# ML estimates for possibly hypothetical materials (not calculations)

Compound	Symmetry	Case	Method	Remark	Result
Bi2DyO4I	P4/mmm	vanadium substituting for bismuth, Δμ at the growth limit of lowest defect ΔH_f	ML-r2SCAN with HSE06 band edges	further charges may be stable	formation energy with the Fermi level at midgap 1.65 eV
In3C	Pmma	-	ML-r2SCAN meta-GGA	-	unscreened plasma frequency 5.82 eV
AgHg2Bi2Pb2Se6	C2/m	-	ML-HSE06 hybrid DFT	-	estimated E_gap 0.00 eV
SnAg3Al5Te10	C222	-	ML-r2SCAN+rVV10	-	estimated E_gap 0.68 eV
NaClO4·H2O	C2/c	-	ML-HSE06 hybrid DFT	-	ε_inf 2.09
Cs2PbNpSe4	P2/m	-	ML-r2SCAN+rVV10	-	estimated E_gap 0.77 eV
SmAu2Zn9	I41/amd	-	ML-r2SCAN meta-GGA	4f levels left out	estimated E_gap 0.00 eV
Li3CaMg2C3Pb3	P-3m1	-	ML-DFT (PBEsol)	-	formation energy per atom -0.23 eV atom⁻¹
Hf6Cr2La	P2	-	ML-r2SCAN meta-GGA	-	elastic shear modulus 40.7 GPa
Au9Cu6Co20Y5	P63/mmc	-	ML-r2SCAN meta-GGA	-	elastic shear modulus 50 GPa
Nb5Cu3PtN3	Fm-3m	(110) surface	ML-r2SCAN meta-GGA	-	surface energy 2.30 J/m²
CuH19C15IN3	I41/acd	-	ML-r2SCAN+rVV10	-	m_h 11.1 m_e
Nb8Fe3PdO24	P1	-	ML-r2SCAN+U	-	m_h 26.8 m_e
Pt2FeNa	Pnma	neutral platinum-site vacancy, Pt-rich conditions	ML-r2SCAN meta-GGA	-	defect formation energy 1.45 eV
amorphous P0.6Ti0.4O1.67N0.42 on InGaAs2	-	-	ML-r2SCAN with hybrid band edges	a learned potential made the glass; this method failed a lab check	CBO (barrier for electrons) 2.20 eV
Sr solute in Cu at 450 K	-	-	ML-r2SCAN meta-GGA	-	GB segregation free energy -1.99 eV
InCuS2	I-42d	sulfur-site vacancy	ML-r2SCAN with HSE06 band edges	further charges may be stable	ε(0/-) − E_v 1.37 eV
tetragonal CuGaTe2(103) covered by L12-ordered CuAu3(110)	-	-	ML-r2SCAN+rVV10 with HSE06 band edges	this method failed a lab check	electron barrier height 0.87 eV
WTi2Sr4I6O8	P-1	-	ML-HSE06 hybrid DFT	-	estimated E_gap 1.87 eV
Mg2Fe2Si2VO4(PO4)5	P1	-	ML-r2SCAN+U	-	formation energy per atom -2.54 eV atom⁻¹
(101)-oriented SnMn2 surface	Pnma	-	ML-r2SCAN+rVV10	-	work function 4.28 eV
ZnMgSr2As2Se	R3m	-	ML-r2SCAN meta-GGA	-	estimated E_gap 1.37 eV
C6H6CuNO4	P2/c	-	ML-r2SCAN+rVV10	-	average electron effective mass 13.6 m_e
glassy Al-Hf-Y-O-N (cation ratio Al:Hf:Y = 75:15:10, N/(N+O) = 0.5)	-	-	ML-r2SCAN+rVV10	a learned potential made the glass	elastic modulus (E) 172 GPa
ZnY2B6	Pbam	-	ML-r2SCAN meta-GGA	-	bulk modulus K 169 GPa
NASICON-type NaHf2As3O12	-	nitrogen substituting for oxygen	ML-HSE06 hybrid DFT	further charges may be stable	ε(0/-) − E_v 2.72 eV
β-(Al0.375Ga0.625)2O3/β-(In0.125Ga0.875)2O3 heterojunction (substrate: β-Al0.25Ga1.75O3(001))	-	-	an ML model of a dielectric-dependent hybrid + spin-orbit coupling	this method failed a lab check	valence band lineup (β-Al0.75Ga1.25O3 measured from β-In0.25Ga1.75O3) -0.07 eV
Fe4Ga2In3Al3Sb12	P21	for T = 300 K	ML-r2SCAN meta-GGA	-	isotopically pure lattice thermal conductivity 8.3 W/m·K
Pt(111)/1L-h-BN junction	-	-	ML-r2SCAN+rVV10	-	unrelaxed work of adhesion 0.49 J/m²
(102)-oriented Be2ZnCdS4 surface	I-42m	-	ML-r2SCAN meta-GGA	-	ionisation energy 6.43 eV
NiCo3Sc4	P4/mmm	-	ML-r2SCAN meta-GGA	-	formation energy per atom -0.36 eV atom⁻¹
Cs3BAs2	Immm	-	ML-r2SCAN meta-GGA	-	high-frequency dielectric constant ε_∞ (r2SCAN) 4.40